# Approximate values from a learned model for possibly hypothetical materials

Formula & Theory & Remark & φ$_{Bn}$ [eV] \\
\hline
1L-PtS$_{2}$/Ru(10$\bar{1}$0) & ML-r2SCAN+rVV10 with HSE06 band edges & this method failed a lab check & 1.60 \\
1L-WS$_{2}$/Ti$_{2}$CCl$_{2}$ & ML-r2SCAN+rVV10 with HSE06 band edges & this method failed a lab check & 0.94 \\
monolayer BiOI on ZrSiTe & ML-r2SCAN+rVV10 with HSE06 band edges & this method failed a lab check & 0.10 \\
monolayer GaSe on ZrSiS & ML-r2SCAN+rVV10 with HSE06 band edges & this method failed a lab check & 1.49 \\
1L-TiS$_{3}$/TiC(100) & ML-r2SCAN+rVV10 with HSE06 band edges & this method failed a lab check & 0.24 \\
1L-GaS/Cu$_{3}$Au(111) & ML-r2SCAN+rVV10 with HSE06 band edges & this method failed a lab check & 0.63 \\
1L-PtTe$_{2}$/Mo(111) & ML-r2SCAN+rVV10 with HSE06 band edges & this method failed a lab check & 1.14 \\
monolayer MoS2 on NiTe2 & ML-r2SCAN+rVV10 with HSE06 band edges & this method failed a lab check & 0.54 \\
1L-MoSSe (Se side down)/MoSi$_{2}$(110) & ML-r2SCAN+rVV10 with HSE06 band edges & this method failed a lab check & 0.65 \\
1L-MoS$_{2}$/W(111) & ML-r2SCAN+rVV10 with HSE06 band edges & this method failed a lab check & 0.72 \\
1L-MoTe$_{2}$/PdTe$_{2}$ & ML-r2SCAN+rVV10 with HSE06 band edges & this method failed a lab check & 0.84 \\
1L-GeS/Sb(0001) & ML-r2SCAN+rVV10 with HSE06 band edges & this method failed a lab check & 1.16 \\